Formula & Space group & Functional & Remark & Estimated E$_{g}$ [eV] \\
\hline
Sr$_{3}$MgAs$_{6}$O$_{18}$Br$_{2}$ & R3 & ML-HSE06 & - & 4.2 \\
Rb6Li3Al2B3P8 & P1 & ML-HSE06 & - & 2.5 \\
Bi$_{4}$ZnSe$_{7}$ & P-3m1 & ML-HSE06 & - & 0.9 \\
LiAl$_{4}$Sb$_{4}$Br & Pmn2$_{1}$ & ML-HSE06 & - & 1.8 \\
AgCo$_{2}$O$_{4}$ & C2 & ML-HSE06 & - & 1.3 \\
vacancy-ordered double perovskite Cs$_{2}$RuBr$_{6}$ & - & ML-HSE06 & - & 1.4 \\
Cr$_{2}$Te$_{2}$IBr & Pmm2 & ML-HSE06 & - & 0.0 \\
AlCu$_{5}$As$_{4}$O$_{16}$ & Cmc2$_{1}$ & ML-HSE06 & - & 3.0 \\
Sr3IrN3 & P63/m & ML-HSE06 & - & 0.0 \\
CaZn$_{2}$Be$_{2}$S$_{5}$ & P-1 & ML-HSE06 & - & 3.9 \\
Ba$_{3}$CaHfO$_{6}$ & R-3c & ML-HSEsol & - & 5.1 \\
In$_{2}$B$_{4}$O$_{8}$IF & P-1 & ML-HSE06 & - & 3.4 \\
MgNi$_{3}$O$_{6}$ & Cmmm & ML-DD-r2SCANH with spin-orbit coupling & - & 1.3 \\
PdHg$_{2}$BS$_{4}$ & I-42m & ML-HSE06 & - & 0.0 \\
Ho$_{4}$NpIn$_{2}$N$_{4}$O$_{8}$ & R-3 & ML-DD-r2SCANH with spin-orbit coupling & 4f levels left out & 3.1 \\
TiC (titanium(IV) carbide) & Fm-3m & ML-HSE06 & - & 0.0 \\
Ga$_{6}$Si$_{2}$Pt$_{2}$Se$_{7}$ & P6$_{3}$ & ML-G0W0 with spin-orbit coupling & - & 1.6 \\
Ba$_{5}$Bi$_{3}$ & P6$_{3}$/mcm & ML-HSE06 & - & 0.0 \\
AgCdAlSe$_{3}$ & Cm & ML-GW (G₀W₀@r2SCAN) & - & 1.6 \\
La$_{2}$Si$_{2}$O & Pmn2$_{1}$ & ML-HSE06 & - & 0.0 \\
EuAl$_{2}$O(BO$_{3}$)$_{2}$ & R32 & ML-HSE06 & - & 2.8 \\
LiPu$_{2}$Cl$_{6}$ & P2$_{1}$/c & ML-HSE06 & - & 0.1 \\
K$_{2}$Na$_{3}$Sr$_{2}$InBr$_{10}$ & Aea2 & ML-HSE06 & - & 4.0 \\
SrZnSiO$_{4}$(OH) & P2$_{1}$2$_{1}$2$_{1}$ & ML-HSE06 & - & 4.8 \\